Ba6Bi3Sb (space group Pnma)
functional: ML-r2SCAN and r2SCAN+rVV10
static dielectric constant κ: 18

Rb₈Ag₈Bi₇GaF₄₀(112) surface (space group P1̄, #2)
functional: ML-r²SCAN
VBM depth below vacuum: 5.7 eV

In0.1875Ga0.8125As/ZnSe on GaAs(110)
functional: ML-HSE06 + spin-orbit coupling
remark: this method failed a lab check
valence band offset ΔEv (positive if lower in ZnSe): 1.1 eV

Hf₂N₂S (space group P3̄m1, #164), N self-interstitial
functional: ML-r2SCAN with HSE06 band edges
remark: further charges may be stable
(0/1-) CTL above the VBM: 0.4 eV